Task: estimate the ML-r2SCAN+rVV10 with HSE06 band edges result for ML GaTe supported on Ag(100) (remark: this method failed a lab check).
Answer: barrier height Φ$_{Bn}$ 0.45 eV

Task: estimate the ML-r2SCAN+rVV10 with HSE06 band edges result for ML ZrSe$_2$ supported on TaN(100) (remark: this method failed a lab check).
Answer: barrier height Φ$_{Bn}$ 0.24 eV

Task: estimate the ML-r2SCAN+rVV10 with HSE06 band edges result for ML PtS$_2$ supported on Zn(0001) (remark: this method failed a lab check).
Answer: barrier height Φ$_{Bn}$ 0.66 eV

Task: estimate the ML-r2SCAN+rVV10 with HSE06 band edges result for ML h-BN supported on Ru(11-20) (remark: this method failed a lab check).
Answer: barrier height Φ$_{Bn}$ 2.25 eV

Q: What does ML-r2SCAN+rVV10 with HSE06 band edges give for monolayer BiOI on NiSi2(111) (remark: this method failed a lab check)?
A: The barrier height Φ$_{Bn}$ is -0.25 eV.

Task: estimate the ML-r2SCAN+rVV10 with HSE06 band edges result for ML WSSe (S side down) supported on Td-WTe$_2$ (remark: this method failed a lab check).
Answer: barrier height Φ$_{Bn}$ 0.59 eV

Q: What does ML-r2SCAN+rVV10 with HSE06 band edges give for ML MoS$_2$ supported on Ti$_2$CCl$_2$ (remark: this method failed a lab check)?
A: The barrier height Φ$_{Bn}$ is 0.56 eV.

Task: estimate the ML-r2SCAN+rVV10 with HSE06 band edges result for monolayer h-BN on NbS2 (remark: this method failed a lab check).
Answer: barrier height Φ$_{Bn}$ 3.93 eV

Task: estimate the ML-r2SCAN+rVV10 with HSE06 band edges result for ML BiOCl supported on WSi$_2$(110) (remark: this method failed a lab check).
Answer: barrier height Φ$_{Bn}$ -0.42 eV

Q: What does ML-r2SCAN+rVV10 with HSE06 band edges give for ML BiOBr supported on Cd(0001) (remark: this method failed a lab check)?
A: The barrier height Φ$_{Bn}$ is -0.45 eV.

Task: estimate the ML-r2SCAN+rVV10 with HSE06 band edges result for monolayer Sb2Te3 on MoSi2(110) (remark: this method failed a lab check).
Answer: barrier height Φ$_{Bn}$ -0.24 eV

Task: estimate the ML-r2SCAN+rVV10 with HSE06 band edges result for ML MoS$_2$ supported on PtTe (remark: this method failed a lab check).
Answer: barrier height Φ$_{Bn}$ 0.74 eV

Q: What does ML-r2SCAN+rVV10 with HSE06 band edges give for ML SnSe$_2$ supported on Zn(10-10) (remark: this method failed a lab check)?
A: The barrier height Φ$_{Bn}$ is 0.06 eV.

Q: What does ML-r2SCAN+rVV10 with HSE06 band edges give for ML Bi$_2$Te$_3$ supported on Sc(0001) (remark: this method failed a lab check)?
A: The barrier height Φ$_{Bn}$ is -0.70 eV.

Q: What does ML-r2SCAN+rVV10 with HSE06 band edges give for ML ZrNCl supported on Cu(111) (remark: this method failed a lab check)?
A: The barrier height Φ$_{Bn}$ is 0.20 eV.

Task: estimate the ML-r2SCAN+rVV10 with HSE06 band edges result for ML Bi$_2$Te$_3$ supported on Ir(100) (remark: this method failed a lab check).
Answer: barrier height Φ$_{Bn}$ -0.50 eV

Task: estimate the ML-r2SCAN+rVV10 with HSE06 band edges result for ML SnSe$_2$ supported on Cu(110) (remark: this method failed a lab check).
Answer: barrier height Φ$_{Bn}$ 0.22 eV

Q: What does ML-r2SCAN+rVV10 with HSE06 band edges give for monolayer Sb2Te3 on VTe2 (remark: this method failed a lab check)?
A: The barrier height Φ$_{Bn}$ is 0.31 eV.

Q: What does ML-r2SCAN+rVV10 with HSE06 band edges give for ML WSi$_2$N$_4$ supported on Au(111) (remark: this method failed a lab check)?
A: The barrier height Φ$_{Bn}$ is 1.56 eV.

Task: estimate the ML-r2SCAN+rVV10 with HSE06 band edges result for monolayer GaTe on NiTe2 (remark: this method failed a lab check).
Answer: barrier height Φ$_{Bn}$ 0.92 eV

Q: What does ML-r2SCAN+rVV10 with HSE06 band edges give for ML MoSi$_2$N$_4$ supported on HfN(100) (remark: this method failed a lab check)?
A: The barrier height Φ$_{Bn}$ is -0.15 eV.

Task: estimate the ML-r2SCAN+rVV10 with HSE06 band edges result for ML PbI$_2$ supported on Ni(111) (remark: this method failed a lab check).
Answer: barrier height Φ$_{Bn}$ -0.09 eV

Task: estimate the ML-r2SCAN+rVV10 with HSE06 band edges result for monolayer WSe2 on Ag(100) (remark: this method failed a lab check).
Answer: barrier height Φ$_{Bn}$ 0.59 eV

Task: estimate the ML-r2SCAN+rVV10 with HSE06 band edges result for ML PdSe$_2$ supported on NiAl(110) (remark: this method failed a lab check).
Answer: barrier height Φ$_{Bn}$ 1.02 eV

Task: estimate the ML-r2SCAN+rVV10 with HSE06 band edges result for ML PtTe$_2$ supported on PtTe (remark: this method failed a lab check).
Answer: barrier height Φ$_{Bn}$ 0.79 eV

Task: estimate the ML-r2SCAN+rVV10 with HSE06 band edges result for ML PdSe$_2$ supported on CoSi$_2$(111) (remark: this method failed a lab check).
Answer: barrier height Φ$_{Bn}$ 1.02 eV

Task: estimate the ML-r2SCAN+rVV10 with HSE06 band edges result for ML WSi$_2$N$_4$ supported on Ni(111) (remark: this method failed a lab check).
Answer: barrier height Φ$_{Bn}$ 0.78 eV

Q: What does ML-r2SCAN+rVV10 with HSE06 band edges give for monolayer HfS2 on ZrTe2 (remark: this method failed a lab check)?
A: The barrier height Φ$_{Bn}$ is 0.29 eV.

Q: What does ML-r2SCAN+rVV10 with HSE06 band edges give for monolayer WSe2 on Rh(111) (remark: this method failed a lab check)?
A: The barrier height Φ$_{Bn}$ is 0.98 eV.

Q: What does ML-r2SCAN+rVV10 with HSE06 band edges give for ML SnO supported on NbN(100) (remark: this method failed a lab check)?
A: The barrier height Φ$_{Bn}$ is 1.36 eV.

Q: What does ML-r2SCAN+rVV10 with HSE06 band edges give for ML GeSe supported on Pt(111) (remark: this method failed a lab check)?
A: The barrier height Φ$_{Bn}$ is 1.04 eV.

Task: estimate the ML-r2SCAN+rVV10 with HSE06 band edges result for ML SnO supported on Cu$_3$Au(111) (remark: this method failed a lab check).
Answer: barrier height Φ$_{Bn}$ 1.48 eV